Estimates for ideal, clean interfaces

## tetragonal InGaAs2 (100) [zincblende (110)]/cubic Ag2O (110) junction
estimated r²SCAN+rVV10 results
work of separation W_sep: 1.42 J m⁻²